Estimates, from a fitted model

For each compound: ML-estimated fundamental band gap [eV]; ML-estimated bulk modulus K [GPa]; ML-estimated high-frequency dielectric constant; ML-estimated volume per atom [Å³]; ML-estimated T_m [K]
Cs₀.₉₂Rb₀.₀₈LiMoO₄ | 4.3 23 2.77 18.9 1100
SrY₂NiO₅ | 2.5 140 4.14 13.0 2300
SrVBiO₅ | 2.8 50 4.17 15.5 1400
Cl₂CoKO₃Zn₂ | 3.7 33 2.94 19.2 1100
Al₂MgIrO₆ | 1.5 210 5.5 9.4 1800
Ba₂Mg₂P₂O (I4/mmm, #139) | 1.5 55 6.9 23 1700
KZn₂CdAu₂O₆F | 2.3 76 4.12 14.6 1200
MgBRhO₄ | 2.5 170 4.29 9.6 1700
Zn8I3O10 | 3.2 68 3.88 16.2 1400
Ba₈B₁₂Fe₁₀O₄₁ | 2.4 80 3.54 12.7 1400
Ag₃SbSeS₃ | 1.4 36 7.5 24 860
Tb₃Mn₂V₃O₁₆ | 1.9 130 4.69 12.6 1700
Sn₃P₀.₈Br₀.₂O₄F₃ | 4.1 18 3.35 17.5 740
Li₀.₉₂Na₀.₀₈CaAlF₆ | 12.4 69 1.86 11.7 1100
Sn₃W₃ClO₈ | 1.8 57 6.0 15.7 1300
Gd3As5O12 | 3.9 64 3.94 15.2 1300